All results below come from a machine-learned surrogate that estimates what the named method would give; none is a calculation or measurement. Some random noise has been added.

In this work, the pair binding energy for a single Fe atom replacing Si immediately neighbouring La occupying one Ge site in SiGe, ordered as zinc blende (the real alloy is random) (remark: all defects neutral) at the ML-estimated HSE06 level is about 1.8 eV.
Our ML-estimated r2SCAN estimate of the relaxed separation work (lower of the values for leaving the impurity on the film or on the substrate) for Rh(111) on delafossite-type PtCoO2(01-12) with F at 2.9 atoms per nm² between them (remark: not checked against measurements) is 1.8 J/m2.
For the defect-defect binding energy of a single Li interstitial and an extra H atom between lattice sites in adjacent positions in the bulk 2H-WS2 lattice (remark: all defects neutral), ML-estimated HSE06 yields 0.6 eV.
The ML-estimated r2SCAN prediction for the relaxed work of adhesion of Au(111) deposited over O impurities at 3.2e14 cm⁻² on Ni2Si(210) (Co2Si structure) (remark: not checked against measurements) is 1.2 J/m².
The ML-estimated r2SCAN number for the film-substrate work of separation (including relaxation, with the impurity remaining on the surface where it is more stable) of a film of Sn(100) on B-ended ScB2(11-21) (aluminium diboride structure) with O at 0.33 monolayer coverage at the interface (remark: not checked against measurements) is 1.3 J/m².
Entry for a single Pt atom replacing Hf in the first coordination shell of substitutional H on the O site in HfSiO4 (I41/amd): ML-estimated HSE06 neutral-state binding energy = 1.67 eV.
The ML-estimated HSE06 value of the association energy (energy released on pairing, with all species neutral) for the nearest-neighbour configuration of one P atom in place of a host Ge atom and an interstitial Co atom in germanium is 1.0 eV.
In this work, the interfacial segregation energy for NiGe on Si(111) with the C_i defect at the interface (remark: an idealized interface) at the ML-estimated r2SCAN level is -1.4 eV.
For an extra vanadium atom between lattice sites bound to a complex of one vacancy and one S on adjoining lattice sites in Si (remark: all defects neutral), the ML-estimated HSE06 interstitial-to-cluster binding energy is 2.8 eV.
Method: ML-estimated HSE06; property: binding energy (cost of moving the two defects far apart, all species neutral); structure: the Pt interstitial and a single Si atom replacing As on neighbouring sites in zinc-blende GaAs; value: about 1.23 eV.
Applied to Li at a site normally held by Si directly beside Mg occupying one Si site in SiGe, ordered as zinc blende (the real alloy is random), ML-estimated HSE06 gives the neutral-pair binding energy as 1.5 eV.
Property: segregation energy (minimum dopant energy over interface sites minus its energy within the semiconductor); system: an interface between amorphous Al0.6Si0.4O1.7 and Si(001) containing an interstitial C atom (remark: an idealized interface; a learned potential made the glass); ML-estimated r2SCAN value: -1.50 eV.
This section concerns an interstitial Pt atom located at the Ge(110)/Zr3Si2 boundary (remark: an idealized interface), whose segregation energy (negative when the best interface site is more stable than a site inside the semiconductor) in ML-estimated r2SCAN is -3.0 eV.
Within the ML-estimated r2SCAN+rVV10 approximation, the relaxed adhesion energy (work per area to split the interface, minimized over which surface keeps the impurity) for Sn(100) in contact with B-ended ScB2(11-21) (aluminium diboride structure) across an interface containing 5.7e14 Cl atoms per square centimetre (remark: this method has passed no lab check, and failed one on pairs that react) takes the value 0.7 J/m².
ML-estimated r2SCAN+rVV10 | an interface holding 2.5e14 atoms/cm² of N between Cu(001) and aluminium diboride-type MgB2(10-11) (remark: this method has passed no lab check, and failed one on pairs that react) | work of separation (relaxed separated slabs minus the joined interface, per unit area, with the impurity on its preferred side) | 2.37 J/m²
